ML-r2SCAN with HSE06's shift predicts that a-Hf–Ti–Zr–La–O (14.2 at.% Hf, 10.1 at.% Ti, 7.1 at.% Zr, 2.4 at.% La and 66.3 at.% O) (remark: a learned potential made the glass; this method failed a lab check) has a predicted optical band gap (Tauc) of 4.38 eV.